| Crystal | Space group | Theory | Result |
|---|---|---|---|
| Ta6Cr5Co | Immm | ML-r²SCAN | E_coh 5.83 eV per atom |
| ZnPt2LaSi2 | P-3m1 | ML-r²SCAN | ε_2^inter(2 eV) 10.8 |